Ag and Pb on each other's sites in ZrAgPb (P63mc) (charge: 0) was studied in ML-DFT (r2SCAN), where its energy to exchange two nearby atoms equals 0.84 eV.
One tin and one platinum atom with their lattice sites swapped in Zr₂PdPtSn₂ (Pm) (charge: 0) was studied in ML-r2SCAN+rVV10, where its energy to exchange two nearby atoms equals 3.11 eV.
One hydrogen and one carbon atom with their lattice sites swapped in C₇H₆N₄S₃ (P2₁) (charge: 0) was studied in ML-DFT (r2SCAN), where its energy to exchange two nearby atoms equals 0.67 eV.
Within ML-DFT (r2SCAN), one gallium and one nickel atom with their lattice sites swapped in Ni₂GaS₃ (Cc) (charge: 0) is found to have an energy to exchange two nearby atoms of 0.49 eV.
Within ML-DFT (r2SCAN), one antimony and one barium atom with their lattice sites swapped in Ba₅Sb₅O₁₇ (Pnnm) (charge: 0) is found to have an energy to exchange two nearby atoms of 3.15 eV.
One magnesium and one copper atom with their lattice sites swapped in wurtz-stannite Cu₂MgSiS₄ (charge: 0) was studied in ML-DFT (r2SCAN), where its energy to exchange two nearby atoms equals 0.46 eV.
One copper and one lithium atom with their lattice sites swapped in Cu₃MgLi₂O₈ (R3̄m) (charge: 0) was studied in ML-r2SCAN+U, where its energy to exchange two nearby atoms equals 0.51 eV.
Within ML-DFT (r2SCAN), one gold and one magnesium atom with their lattice sites swapped in Ba₃MgAu₃ (C2/m) (charge: 0) is found to have an energy to exchange two nearby atoms of 0.62 eV.
Within ML-DFT (r2SCAN), one ruthenium and one nickel atom with their lattice sites swapped in Ni₆RuZn (I4₁/amd) (charge: 0) is found to have an energy to exchange two nearby atoms of -0.02 eV.
V and Si on each other's sites in La3VSi3 (C2/m) (charge: 0) was studied in ML-DFT (r2SCAN), where its energy to exchange two nearby atoms equals 1.75 eV.
One arsenic and one aluminum atom with their lattice sites swapped in Al₂AsP (P4̄m2) (charge: 0) was studied in ML-DFT (r2SCAN), where its energy to exchange two nearby atoms equals 3.21 eV.
Within ML-DFT (r2SCAN), one gold and one lead atom with their lattice sites swapped in Ca₃InPb₂Au₂ (I4̄m2) (charge: 0) is found to have an energy to exchange two nearby atoms of 0.38 eV.